Estimates for ideal, clean interfaces

Crystal & Method & Remark & Work of separation [J/m2] \\
\hline
P4$_2$/n Zr$_3$Ge(100) on a Pm$\bar{3}$m KNiF$_3$(100) substrate & ML-r²SCAN+rVV10 & this method failed a lab check: work of separation & 1.44 \\
Sr(001) on top of LiGaO$_2$(100) & ML-r²SCAN+rVV10 & this method failed a lab check: a work of adhesion's change between two substrates & 2.23 \\
tetragonal Cu2ZnGeS4 (110) covered by C15 HfMo2 (110) & ML-r²SCAN+rVV10 & this method failed a lab check: work of separation & 2.97 \\
Pm$\bar{3}$m HoRh(110) on a P6$_3$/mmc Mg(10$\bar{1}$1) substrate & ML-r²SCAN+rVV10 & - & 1.95 \\